Learned estimates of DFT results (not calculations)

* orthorhombic DySeO₃Br (Pnma, No. 62): ML-DFT-r2SCAN maximum polar LO phonon wavenumber 887 1/cm
* SrAl2Ge2O8 (P-3c1): ML-DFT-r2SCAN mean longitudinal optical phonon energy 54.5 meV
* GaVO4 (Cmcm), (001) surface: ML-r2SCAN+U estimated surface bandgap E_g 3.40 eV
* cubic GeS₂ (germanium(IV) sulfide) (Fd3̄m, No. 227), neutral germanium monovacancy, Ge-rich conditions: ML-DFT-r2SCAN variation of the total magnetic moment -0.01 Bohr magnetons
* rhombohedral TiBa₂As₃ (R3̄m, No. 166): ML-r2SCAN+rVV10 energy of cohesion 4.29 eV atom⁻¹
* Tl3NSe3 (Cm): ML-DFT-HSE06 optical polarizability 34.6 Å³ per formula unit
* monoclinic PdTi₄Sb₂ (C2/m, No. 12): ML-DFT-r2SCAN −ε′/ε″ (633 nm) 0.00
* orthorhombic Rh₂CaSi₂ (Fddd, No. 70): ML-DFT-r2SCAN intensity reflection coefficient at 650 nm 46.0 %
* tetragonal Zn₂K₃Cl₂F₅ (I4/mmm, No. 139): ML-r2SCAN with spin–orbit coupling conduction band spin-splitting energy 0.0 meV
* Y3GaB (Pm-3m): ML-DFT-PBEsol N(E_F) 1.09 per eV per atom
* orthorhombic Be₂ZnTe₃ (Cmc2₁, No. 36), T/K = 300: ML-r2SCAN+rVV10 κ_lat 20.1 W/(m K)
* tetragonal AlTiAs (I4/mmm, No. 139): ML-DFT-r2SCAN hyperbolic bandwidth 0.000 eV